Estimates from a network trained on simulations:

ML-HSE06 predicts that interstitial H in ScNbO4 (Pnc2) (remark: further charges may be stable) has a transition level above valence band (+1/0) of 4.18 eV.